Calculated results with some random noise added

approximate HSE06 gives a nearest-neighbor N_O–N_O pair in monoclinic hafnia a charge-state transition level (2-/+) referenced to the VBM of 1.88 eV.
approximate HSE06 gives a nearest-neighbor Hᵢ–V_Si pair in 3C-silicon carbide (remark: v_Si–H_i(+1) can rearrange into a lower defect; v_Si–H_i can rearrange into a lower defect) a charge-state transition level (0/+) referenced to the VBM of -0.07 eV.
approximate HSE06 gives a nearest-neighbor Zr_Al–Zn_Al pair in aluminum nitride a pairing energy for Zn_Al⁰ + Zr_Al⁺ → (Zn_Al–Zr_Al)⁺ (positive if bound) of 0.3 eV.